Estimates from a network trained on simulations for materials that may not exist:

compound; space group; functional; adsorption energy of H by r2SCAN [eV]
HgNi2Pu2 (111); Cmmm; ML-r²SCAN; -0.70